Values estimated by a neural network for known or invented materials (not calculations).

[ML-r2SCAN+rVV10] amorphous P41Zr39Cu20 oxide (remark: a learned potential made the glass): mass density ρm = 4.01 g cm⁻³
[ML-r²SCAN] amorphous Si67N33 (remark: a learned potential made the glass): mass density ρm = 3.40 g cm⁻³
[ML-r2SCAN+rVV10] tin-silicon-tellurium glass (6 at.% Sn, 41 at.% Si and 53 at.% Te) (remark: a learned potential made the glass): mass density ρm = 4.38 g cm⁻³
[ML-r2SCAN+rVV10] La-P-Pb-Si-O glass (cation ratio La:P:Pb:Si = 41:34:21:4) (remark: a learned potential made the glass): mass density ρm = 5.62 g cm⁻³
[ML-r2SCAN+rVV10] silver-antimony-tellurium-selenium glass (14 at.% Ag, 34 at.% Sb, 46 at.% Te and 6 at.% Se) (remark: a learned potential made the glass): mass density ρm = 6.24 g cm⁻³
[ML-r2SCAN+rVV10] amorphous Si67P18Mo8Al7 oxide (remark: a learned potential made the glass): mass density ρm = 2.52 g cm⁻³
[ML-r2SCAN+rVV10] (Zr0.67Te0.33)O2 glass (remark: a learned potential made the glass): mass density ρm = 5.38 g cm⁻³
[ML-r2SCAN+rVV10] Hf23.5Zr15O30.8N30.8 glass (remark: a learned potential made the glass): mass density ρm = 8.32 g cm⁻³
[ML-r2SCAN+rVV10] amorphous Ta42B37Zr21 oxide (remark: a learned potential made the glass): mass density ρm = 5.54 g cm⁻³
[ML-r²SCAN] lanthanum-tungsten-phosphorus glass (47 at.% La, 20 at.% W and 33 at.% P) (remark: a learned potential made the glass): mass density ρm = 7.46 g cm⁻³
[ML-r2SCAN+rVV10] Hf-P-Si-O glass (cation ratio Hf:P:Si = 69:20:11) (remark: a learned potential made the glass): mass density ρm = 6.92 g cm⁻³
[ML-r2SCAN+rVV10] amorphous Si78B22 oxynitride with 56% N (remark: a learned potential made the glass): mass density ρm = 2.60 g cm⁻³
[ML-r²SCAN] iron-nickel-zirconium glass (52 at.% Fe, 28 at.% Ni and 20 at.% Zr) (remark: a learned potential made the glass): mass density ρm = 7.75 g cm⁻³
[ML-r2SCAN+rVV10] La20.3Al14.2Zr6.1O49.8N9.5 glass (remark: a learned potential made the glass): mass density ρm = 5.27 g cm⁻³
[ML-r2SCAN+rVV10] Zn-Mg-Sn-O glass (cation ratio Zn:Mg:Sn = 67:19:14) (remark: a learned potential made the glass): mass density ρm = 5.37 g cm⁻³
[ML-r2SCAN+rVV10] Si29.3Zr5.7B3O36.5N25.4 glass (remark: a learned potential made the glass): mass density ρm = 3.03 g cm⁻³
[ML-r2SCAN+rVV10] silver-silicon-antimony-selenium glass (36 at.% Ag, 17 at.% Si, 38 at.% Sb and 9 at.% Se) (remark: a learned potential made the glass): mass density ρm = 6.82 g cm⁻³
[ML-r2SCAN+rVV10] IGZO glass (Zn:In:Ga = 52:38:10) (remark: a learned potential made the glass): mass density ρm = 6.13 g cm⁻³
[ML-r2SCAN+rVV10] germanium-tellurium-selenium glass (22 at.% Ge, 50 at.% Te and 28 at.% Se) (remark: a learned potential made the glass): mass density ρm = 5.00 g cm⁻³
[ML-r²SCAN] manganese-zinc-cobalt-boron glass (30 at.% Mn, 30 at.% Zn, 17 at.% Co and 23 at.% B) (remark: a learned potential made the glass): mass density ρm = 6.99 g cm⁻³
[ML-r2SCAN+rVV10] amorphous Ge55Si26Zr19 oxide (remark: a learned potential made the glass): mass density ρm = 3.58 g cm⁻³
[ML-r2SCAN+rVV10] Si-K-P-Na-O glass (cation ratio Si:K:P:Na = 69:18:8:5) (remark: a learned potential made the glass): mass density ρm = 2.25 g cm⁻³
[ML-r2SCAN+rVV10] Si31.4B5.5O47.3N15.8 glass (remark: a learned potential made the glass): mass density ρm = 2.36 g cm⁻³
[ML-r2SCAN+rVV10] amorphous Al45Zr35Pt20 oxynitride with 21% N (remark: a learned potential made the glass): mass density ρm = 5.47 g cm⁻³